Machine-learning estimates, not calculations

{"formula": "Pd(110)/Sc5Ge3(0001)", "xc": "estimated r2SCAN+rVV10", "ideal work of separation (W_sep) [J/m²]": 4.92}
{"formula": "Fd-3m LuRh2(110) on Pa-3 MgTe2(110)", "xc": "estimated r2SCAN+rVV10", "remark": "this method failed a lab check: work of separation", "ideal work of separation (W_sep) [J/m²]": 2.43}
{"formula": "TiSi2(010) (Cmcm)/Bi(01-12)", "xc": "estimated r2SCAN+rVV10", "ideal work of separation (W_sep) [J/m²]": 1.71}
{"formula": "LaRu2(100)/YScO3(100)", "xc": "estimated r2SCAN+rVV10", "remark": "this method failed a lab check: work of separation", "ideal work of separation (W_sep) [J/m²]": 1.71}
{"formula": "Zr(10-10)/Ag2O(100)", "xc": "estimated r2SCAN+rVV10", "remark": "this method failed a lab check: work of separation", "ideal work of separation (W_sep) [J/m²]": 5.74}
{"formula": "Nb2AlC(0001)/CrCl3(0001)", "xc": "estimated r2SCAN+rVV10", "remark": "this method failed a lab check: work of separation", "ideal work of separation (W_sep) [J/m²]": 0.97}
{"formula": "Ti5Si3(10-10)/TiPtGe(110)", "xc": "estimated r2SCAN+rVV10", "remark": "this method failed a lab check: work of separation", "ideal work of separation (W_sep) [J/m²]": 3.85}
{"formula": "TmIn3(110)/TaTe2(20-1)", "xc": "estimated r2SCAN+rVV10", "ideal work of separation (W_sep) [J/m²]": 1.08}
{"formula": "P63/mmc Ru(0001) on Pnma Ca2Si(001)", "xc": "estimated r2SCAN+rVV10", "remark": "this method failed a lab check: work of separation", "ideal work of separation (W_sep) [J/m²]": 2.52}
{"formula": "FeAl3Si2(110)/LaPt2(111)", "xc": "estimated r2SCAN+rVV10", "ideal work of separation (W_sep) [J/m²]": 3.03}
{"formula": "NiAl(110)/NiPS3(001)", "xc": "estimated r2SCAN+rVV10", "remark": "this method failed a lab check: work of separation", "ideal work of separation (W_sep) [J/m²]": 0.42}
{"formula": "TbAs(100)/trigonal La2O3(0001)", "xc": "estimated r2SCAN+rVV10", "remark": "this method failed a lab check: work of separation", "ideal work of separation (W_sep) [J/m²]": 0.77}